Neural-network predictions for known or invented materials:

crystal & space group & theory & conduction spin splitting [meV] \\
\hline
TiSnO4 & Cmmm & ML-r²SCAN with spin–orbit coupling & 0.0 \\